Estimates, from a fitted model

# ML-estimated E_g [eV]; ML-estimated bulk modulus [GPa]; ML-estimated static dielectric constant ε_s
Sb7.92Ga0.08Se3S9 (P-1): 1.5 28 71
Dy₃Al₀.₅SiS₆.₈O₀.₂: 2.6 76 15
Ba3Si0.1Ge4.9: 0.74 38 22
Mn₂NCl: 2.8 68 12
La₁.₉₄Tb₀.₀₆O₃: 5.4 110 22
NbCs₂Cl₆: 1.7 12 6.5
CoPdP₂O₇: 2.3 69 6.8
RbLa2PO6: 5.9 90 15
CrSnTe3 (R-3): 0.20 33 19
Cu₂O₀.₉₄S₀.₀₆: 2.3 110 7.4
Rb₃Sm₃Si₃PdSe₁₃: 1.8 26 12
Si0.98P0.02: 1.1 90 12
Pr₃P₇O₂₂: 7.5 68 7.9
SrCdGeSe4 (Ama2): 2.5 35 11
Nb₂K₂SiSe₄O₁₆: 3.8 33 19
BiSBr₀.₉₁Cl₀.₀₉: 1.9 27 46
Ba0.2Sr0.8BiO5As: 3.4 59 16
CdS₀.₃₅Te₀.₆₅: 1.5 49 10
Zn₀.₉₅₁Cu₀.₀₁₂Ag₀.₀₀₂₁Te: 2.2 48 10
SrPd(PS4)2: 2.0 23 9
MgBaGeSe₄: 2.5 30 10
RbC₂Ni₂N₂Cl₅: 3.0 18 5.1
Ni0.95Mn0.05O: 3.7 190 13
CaBaGeTe₄: 1.1 25 13